Estimated by a model fitted to DFT

According to ML-estimated r2SCAN+rVV10, MnGa(001) [P4/mmm] on GaAs(110) [F-43m] (remark: this method failed a lab check: work of separation) has a work of separation of 2.3 J/m^2. At the ML-estimated r2SCAN+rVV10 level, Mo<sub>5</sub>Si<sub>3</sub>(100) [I4/mcm] on Mo<sub>3</sub>Si(100) [Pm-3n] shows a work of separation of 4.6 J/m^2. According to ML-estimated r2SCAN+rVV10, YbHg(110) [Pm-3m] on PbSe(110) [Fm-3m] (remark: this method failed a lab check: work of separation) has a work of separation of 1.4 J/m^2. According to ML-estimated r2SCAN+rVV10, BaTiO<sub>3</sub>(210) [P4mm] on B<sub>6</sub>P(10-11) [R-3m] has a work of separation of 1.6 J/m^2. At the ML-estimated r2SCAN+rVV10 level, Ag(111) [Fm-3m] on LaSn<sub>3</sub>(100) [Pm-3m] shows a work of separation of 1.6 J/m^2. At the ML-estimated r2SCAN+rVV10 level, ErSb(100) [Fm-3m] on NbRu(110) [P4/mmm] shows a work of separation of 2.6 J/m^2. At the ML-estimated r2SCAN+rVV10 level, P-1 Fe3Al2Si3(001) on I4/mmm Th2N2Te(101) shows a work of separation of 2.3 J/m^2. At the ML-estimated r2SCAN+rVV10 level, Im-3m Nb(110) on Pnnm Zr2Se(010) shows a work of separation of 3.4 J/m^2.